Machine-learned estimates follow: all values approximate what the named method would give, and none is a calculation or measurement. Some random noise has been added.

Evaluating the segregation energy per dopant atom for a substitutional gallium atom placed at the ZrC-on-Ge(110) interface (remark: an idealized interface) with ML-predicted r²SCAN gives -0.56 eV.
Question: For one sulfur atom in place of a host Si atom at the interface of Si(001) with an overlayer of Rh2Ge (Co2Si type) (remark: an idealized interface), what is the interfacial segregation energy (energy at the preferred interface site, taking the semiconductor interior as zero) in ML-predicted r²SCAN? Answer: -2.1 eV.
Question: For a single chromium interstitial at the Si(001) face beneath a layer of amorphous La0.8Si0.2O1.6 (remark: an idealized interface; a learned potential made the glass), what is the segregation energy in ML-predicted r²SCAN? Answer: -0.60 eV.
For one oxygen atom in an interstitial position at the interface between Re (hcp) and SiGe(001) (remark: an idealized interface), we find the ML-predicted r²SCAN interfacial segregation energy to be -1.0 eV.
For the interfacial segregation energy of the Ag_i defect at the Si(111) face beneath a layer of Cr (bcc) (remark: an idealized interface), ML-predicted r²SCAN yields -2.0 eV.
Here the interface segregation energy (lowest-energy interface site minus semiconductor bulk site) for the amorphous Mg0.8Al0.2O1.1/Si(001) interface with substitutional tellurium on the Si site (remark: an idealized interface; a learned potential made the glass) is given by ML-predicted r²SCAN as about -0.6 eV.
